Estimates for ideal, clean interfaces

| formula | theory | W_sep [J m-2] |
|---|---|---|
| film of AuI(001) (P4_2/ncm) on RuSi(100) (P2_13) | ML-r2SCAN+rVV10 | 0.78 |